Predictions of a model fitted to DFT for real and hypothetical materials (not first-principles results)

[ML-HSE06 hybrid DFT] GaAsO4 in P3121, Mg on Ga's site (remark: further charges may be stable): transition level above valence band (0/-1) = 1.25 eV